Estimated by a model fitted to DFT

ferroelectric orthorhombic hafnium oxide, P_Hf–Mn_i pair; ML-HSE06; binding energy (positive if they attract) (P_Hf(+1) + Mn_i(0) → P_Hf–Mn_i(+1)): 1.2 eV
α-Al2O3 (R-3c), Li on Al's site next to Zr on Al's site; ML-HSE06 (remark: shallow levels aren't counted); transition level above valence band (0/-1): 1.09 eV
4H-SiC (P63mc), Se on C's site next to interstitial O; surrogate HSE06; binding energy (positive if they attract) (Se_C(+2) + O_i(0) → Se_C–O_i(+2)): -0.03 eV
beta-gallium oxide, Si_Ga–Si_Ga pair; ML-predicted HSE06; binding energy (positive if they attract) (Si_Ga(+1) + Si_Ga(+1) → Si_Ga–Si_Ga(+2)): -0.3 eV
wurtzite ZnO (P63mc), Ca on Zn's site next to S on O's site; estimated HSE06; binding energy (positive if they attract) (between neutral defects): -0.3 eV
InGaZnO4 (P2/m), F on O's site next to Re on Ga's site, an ordered alloy; ML-estimated HSE06; binding energy (positive if they attract) (F_O(+1) + Re_Ga(+1) → F_O–Re_Ga(+2)): -0.37 eV
argutite (germanium dioxide), Mo_Ge–Mo_Ge pair; ML-predicted HSE06 (remark: shallow levels aren't counted); transition level above valence band (+4/+3): 1.46 eV
zinc-blende boron nitride, Mg_B–v_N pair; ML-HSE06 (remark: shallow levels aren't counted); transition level above valence band (+2/+1): 1.12 eV
alpha-tin monoxide, Be_Sn–Fe_i pair; surrogate HSE06 (remark: shallow levels aren't counted); transition level above valence band (+1/0): 0.02 eV
hexagonal lanthanum oxide (P-3m1), Ag_La–B_La pair; ML-estimated HSE06; binding energy (positive if they attract) (Fermi level at mid-gap): 0.39 eV
wurtzite aluminum nitride (P63mc), Be_Al–Te_N pair; surrogate HSE06 (remark: shallow levels aren't counted); transition level above valence band (+1/0): 1.41 eV
Si (Fd-3m), W migration by the interstitial mechanism, diamond-cubic, charge 0; estimated r²SCAN; migration barrier: 1.95 eV